| formula | symmetry | functional | shear modulus [GPa] |
|---|---|---|---|
| Nb2FeNiAcCa2MgO12 | Cc, No. 9 | ML-r2SCAN | 81 |
| Pr3Sb2P | R-3, No. 148 | ML-r2SCAN+rVV10 | 38.0 |